Calculated results with some random noise added

compound  space group  system  theory  remark  result
monoclinic HfO2  P21/c  1NN complex of Al substituting for Hf with the Sr-on-Hf substitution  approximate HSE06  the host may rearrange around Al_Hf–Sr_Hf(0); the host may rearrange around Sr_Hf(0)  reaction energy gain for Al_Hf(0) + Sr_Hf(0) → Al_Hf–Sr_Hf(0) 1.59 eV
wurtzite GaN  -  single Ge atom replacing Ga and Cd occupying one Ga site on neighbouring sites  approximate HSE06  -  energy gain upon Cd_Ga(0) + Ge_Ga(+1) → Cd_Ga–Ge_Ga(+1) 0.19 eV
monoclinic ZrO2  -  nearest-neighbor pair of Ti on the Zr site and a Ga atom occupying a Zr site  approximate HSE06  the host may rearrange around Ga_Zr–Ti_Zr(+1); the host may rearrange around Ga_Zr(+1)  association energy for Ga_Zr(+1) + Ti_Zr(0) → Ga_Zr–Ti_Zr(+1) 0.61 eV